Estimates for ideal, clean interfaces

{"formula": "cubic TiW(110) [bcc (110)]/B2 PrHg(110) interface", "xc": "ML-r2SCAN+rVV10", "work of separation W_sep [J m⁻²]": 2.6}
{"formula": "orthorhombic chromium monoboride (021)/3C-Ag(110) interface", "xc": "ML-r2SCAN+rVV10", "work of separation W_sep [J m⁻²]": 2.4}
{"formula": "Im-3m Mo(100) on I41md NbP(101)", "xc": "ML-r2SCAN+rVV10", "work of separation W_sep [J m⁻²]": 4.8}
{"formula": "zinc-blende boron nitride (110)/cubic pyrochlore calcium pyrotantalate (110) interface", "xc": "ML-r2SCAN+rVV10", "work of separation W_sep [J m⁻²]": 1.1}
{"formula": "rhombohedral antimony(0001)/δ-TaNi3(001) interface", "xc": "ML-r2SCAN+rVV10", "work of separation W_sep [J m⁻²]": 2.3}
{"formula": "TiAl3-type NbGa3(001)/orthorhombic copper diselenide (010) interface", "xc": "ML-r2SCAN+rVV10", "work of separation W_sep [J m⁻²]": 2}
{"formula": "fcc copper(100)/monoclinic Zn3Mo2O9(101) interface", "xc": "ML-r2SCAN+rVV10", "remark": "this method failed a lab check: work of separation", "work of separation W_sep [J m⁻²]": 0.8}
{"formula": "tetragonal molybdenum monoboride (001)/half-Heusler ZrCoBi(100) interface", "xc": "ML-r2SCAN+rVV10", "remark": "this method failed a lab check: work of separation", "work of separation W_sep [J m⁻²]": 3}
{"formula": "face-centered cubic gold(100)/β-Co(110) interface", "xc": "ML-r2SCAN+rVV10", "work of separation W_sep [J m⁻²]": 3.2}
{"formula": "β-Ta2N(10-10)/trigonal tin disulfide (0001) interface", "xc": "ML-r2SCAN+rVV10", "remark": "this method failed a lab check: work of separation", "work of separation W_sep [J m⁻²]": 2.5}
{"formula": "Fd-3m Fe3O4(110) on Amm2 KNbO3(010)", "xc": "ML-r2SCAN+rVV10", "remark": "this method failed a lab check: work of separation", "work of separation W_sep [J m⁻²]": 2.3}
{"formula": "R32 Ni3Se2(10-11) on P21/c Co2Al9(001)", "xc": "ML-r2SCAN+rVV10", "work of separation W_sep [J m⁻²]": 2}
{"formula": "tetragonal Nb5Se4(100)/orthorhombic BaB2Se6(001) interface", "xc": "ML-r2SCAN+rVV10", "remark": "this method failed a lab check: work of separation", "work of separation W_sep [J m⁻²]": 0.2}
{"formula": "cubic Co2MnSi(110)/hexagonal Nb2AlC(10-10) interface", "xc": "ML-r2SCAN+rVV10", "work of separation W_sep [J m⁻²]": 2.7}
{"formula": "monoclinic zirconium triselenide (001)/silica(110) (I-42d) interface", "xc": "ML-r2SCAN+rVV10", "work of separation W_sep [J m⁻²]": 0.3}
{"formula": "bcc cesium(110)/tetragonal tungsten disilicide (110) interface", "xc": "ML-r2SCAN+rVV10", "work of separation W_sep [J m⁻²]": 1.1}